Estimated by a model fitted to DFT

an Ag(111)/CaTiO₃(100) stack was studied in ML-r2SCAN+rVV10 (remark: this method failed a lab check: a work of adhesion's change between two substrates), where its separation work equals 0.7 J/m2.

Within ML-r2SCAN+rVV10, Pd₃B(001) [Pnma] on CoGe₂(201) [Cmce] is found to have an ideal work of separation (W_sep) of 2.81 J/m2.

LaTe(100) [Fm3̄m] on Co(101̄0) [P6₃/mmc] was studied in ML-r2SCAN+rVV10, where its ideal work of separation (W_sep) equals 2.21 J/m2.

Within ML-r2SCAN+rVV10, WSe₂(0001) [P6₃/mmc] on CaIr₂P₂(0001) [P3₂21] is found to have an ideal work of separation (W_sep) of 0.58 J/m2.

Within ML-r2SCAN+rVV10, YCo₅(101̄0) [P6/mmm] on TiAl(101) [P4/mmm] is found to have an ideal work of separation (W_sep) of 4.57 J/m2.

Within ML-r2SCAN+rVV10, P-6m2 GaSe(0001) on Fdd2 Ag2O3(010) is found to have an ideal work of separation (W_sep) of 0.59 J/m2.

NiSi₂(111) [Fm3̄m] on SrCaGe(100) [Pnma] was studied in ML-r2SCAN+rVV10 (remark: this method failed a lab check: work of separation), where its ideal work of separation (W_sep) equals 1.21 J/m2.

Fdd2 Au2O3(010) on I-42d ZnSiAs2(110) was studied in ML-r2SCAN+rVV10, where its ideal work of separation (W_sep) equals 3.06 J/m2.

Within ML-r2SCAN+rVV10, PtSn(101̄0) [P6₃/mmc] on RbLuSe₂(0001) [R3̄m] (remark: this method failed a lab check: work of separation) is found to have an ideal work of separation (W_sep) of 0.41 J/m2.

Fd-3m YNi2(110) on P21/m HfTe3(001) was studied in ML-r2SCAN+rVV10, where its ideal work of separation (W_sep) equals 2.07 J/m2.

Pm-3m KMgF3(100) on P42/nmc HgI2(001) was studied in ML-r2SCAN+rVV10, where its ideal work of separation (W_sep) equals 0.22 J/m2.

Within ML-r2SCAN+rVV10, AuSn(101̄0) [P6₃/mmc] on Cr₂AlC(101̄0) [P6₃/mmc] is found to have an ideal work of separation (W_sep) of 1.52 J/m2.